Estimates for ideal, clean interfaces

1. hafnium oxide (001) (P42/nmc) on HZO (001) (P21) [ferroelectric hafnia (100)]: ML-estimated r²SCAN+rVV10 work of separation 3.55 J/m²